| Formula | Symmetry | Theory | Shear modulus [GPa] |
|---|---|---|---|
| Sc2PSe4 | P-4n2 | ML-r²SCAN | 27.3 |